Crystal	Symmetry	Method	Transverse speed of sound [km/s]
ordered Ba₀.₅Sr₀.₅AgP	P3	ML-r2SCAN+rVV10	2.55
Y₂Zn₂TaN₅	P1	ML-r²SCAN	3.09
SrRuAgO₆	P312	ML-r²SCAN	2.52
Ca₃Cu₂Ga₂	R-3m	ML-r²SCAN	2.31
CoY₆In	P4/mmm	ML-r²SCAN	2.28
Zn2ZrTiN4	P3m1	ML-r²SCAN	3.87
LiUO₂(NO₄)	Pmm2	ML-r²SCAN	1.69
Sm₃TlC	Pm-3m	ML-r²SCAN	2.58
Ti₃Ir₂Sn₃	P-62m	ML-r²SCAN	2.65
C2H8N4O4S2	P-1	ML-r2SCAN+rVV10	2.02
LuAlTeO₆	P-31c	ML-r²SCAN	3.69
Mg2TiF8	C2/m	ML-r²SCAN	3.36
Al₅V₂CN₅	P2/m	ML-r²SCAN	5.95
Pt₂TiAl	Pmmn	ML-r²SCAN	1.72
Nb₂WTa₆	C222	ML-r²SCAN	2.03
Ce₃Mo₂	P4/mbm	ML-r²SCAN	1.75
YHf₈Sc₇Ni₁₂	P2/m	ML-r²SCAN	2.22
AgCaB₅O₉	Pccn	ML-r²SCAN	3.25
YAg₄Zn	F-43m	ML-r²SCAN	1.83
Ru2CoIr	P4/mmm	ML-r²SCAN	3.53
LaDyO₂Cl₂	P4/nmm	ML-r²SCAN	2.47
In8AgZn2	C2/m	ML-r²SCAN	1.112
Mg12CuPt4Au	P-31m	ML-r2SCAN+rVV10	1.94
YB	P6₃/mmc	ML-r²SCAN	3.05
FeAuRhCu	I-4m2	ML-r²SCAN	2.24
KMo₃O₈	C2/m	ML-r2SCAN+U	2.53
Gd6NpO12	R-3	ML-r²SCAN	2.75
CuBiIn2	C2/m	ML-r2SCAN+rVV10	1.34
CrTiSe4	P2/m	ML-r2SCAN+rVV10	1.85
Pr₂Zn₄PS₅	P3m1	ML-r²SCAN	2.74
B₈PdAl₃	P4/mmm	ML-r²SCAN	5.30
Ba6Ca5O15	R32	ML-r²SCAN	2.82